Machine-learning estimates, not calculations

Crystal & Case & Method & Remark & E(2+/+) - E_VBM [eV] \\
\hline
monoclinic HfO2 & Ba_Hf–P_Hf & surrogate HSE & shallow levels aren't counted & 0.5 \\